Neural-network predictions for known or invented materials (not calculations).

Compound, Symmetry, Method, Remark, Result
β-Al0.75Ga1.25O3/β-Al1.5Ga0.5O3 heterojunction grown on β-Ga2O3(001), -, an ML model of a dielectric-dependent hybrid with spin–orbit coupling, this method failed a lab check, barrier height for electrons going from the first layer to the second layer 0.64 eV
Y5Sb4, "Cmce, #64", ML-r2SCAN, -, bulk elastic modulus 64 GPa
Mg8RuZn2, "C2/m, #12", ML-r2SCAN, -, estimated band gap Eg 0.00 eV
Zn3BeSe4, I-42m, ML-HSE06, -, electronic contribution to the dielectric constant 5.98